CaxPb1−xHfO3 (x = 0.5)/BaxPb1−xSnO3 (x = 0.5) interface, strained to LSAT (001) by an ML model of a dielectric-dependent hybrid + SOC (remark: this method failed a lab check) -> conduction band offset of Ba0.5Pb0.5SnO3 with respect to Ca0.5Pb0.5HfO3 -2.08 eV
PbHfxSn1−xO3 (x = 0.5)/LaAlxIn1−xO3 (x = 0.5) interface, strained to LaInO3 (001) by an ML model of a dielectric-dependent hybrid + SOC (remark: this method failed a lab check) -> conduction band offset of LaAl0.5In0.5O3 with respect to PbHf0.5Sn0.5O3 1.74 eV
La0.5Bi0.5InO3/Sr0.5Pb0.5TiO3 on KNbO3(001) by an ML model of a dielectric-dependent hybrid + SOC (remark: this method failed a lab check) -> conduction band offset of Sr0.5Pb0.5TiO3 with respect to La0.5Bi0.5InO3 -1.25 eV
β-Ga2O3/β-Al0.25In0.5Ga1.25O3 on β-In0.25Ga1.75O3(−201) by an ML model of a dielectric-dependent hybrid + SOC (remark: this method failed a lab check) -> conduction band offset of β-Al0.25In0.5Ga1.25O3 with respect to β-Ga2O3 0.08 eV
LaAlxY1−xO3 (x = 0.25)/PbZrxSn1−xO3 (x = 0.75) interface, strained to BaGeO3 (001) by an ML model of a dielectric-dependent hybrid + SOC (remark: this method failed a lab check) -> conduction band offset of PbZr0.75Sn0.25O3 with respect to LaAl0.25Y0.75O3 -2.77 eV
LaScO3/SrZrxSn1−xO3 (x = 0.25) interface, strained to SrHfO3 (001) by an ML model of a dielectric-dependent hybrid + SOC (remark: this method failed a lab check) -> conduction band offset of SrZr0.25Sn0.75O3 with respect to LaScO3 -1.47 eV
β-Al0.5In0.25Ga1.25O3/β-Al1.25In0.5Ga0.25O3 interface, strained to β-Ga2O3 (001) by an ML model of a dielectric-dependent hybrid + SOC (remark: this method failed a lab check) -> conduction band offset of β-Al1.25In0.5Ga0.25O3 with respect to β-Al0.5In0.25Ga1.25O3 0.24 eV
CaxPb1−xTiO3 (x = 0.5)/SrxPb1−xSnO3 (x = 0.5) interface, strained to PbSnO3 (001) by an ML model of a dielectric-dependent hybrid + SOC (remark: this method failed a lab check) -> conduction band offset of Sr0.5Pb0.5SnO3 with respect to Ca0.5Pb0.5TiO3 0.26 eV
BaHfxTi1−xO3 (x = 0.5)/KTaO3 interface, strained to BaSnO3 (001) by an ML model of a dielectric-dependent hybrid + SOC (remark: this method failed a lab check) -> conduction band offset of KTaO3 with respect to BaHf0.5Ti0.5O3 -0.51 eV
β-Ga2O3/β-(AlxGa1−x)2O3 (x = 0.125) interface, strained to β-In0.25Ga1.75O3 (001) by an ML model of a dielectric-dependent hybrid + SOC (remark: this method failed a lab check) -> conduction band offset of β-Al0.25Ga1.75O3 with respect to β-Ga2O3 0.17 eV
BaTiO3/SrHfxSn1−xO3 (x = 0.25) interface, strained to LaScO3 (001) by an ML model of a dielectric-dependent hybrid + SOC (remark: this method failed a lab check) -> conduction band offset of SrHf0.25Sn0.75O3 with respect to BaTiO3 1.25 eV
BaSnO3/LaAlxSc1−xO3 (x = 0.25) interface, strained to CaGeO3 (001) by an ML model of a dielectric-dependent hybrid + SOC (remark: this method failed a lab check) -> conduction band offset of LaAl0.25Sc0.75O3 with respect to BaSnO3 3.01 eV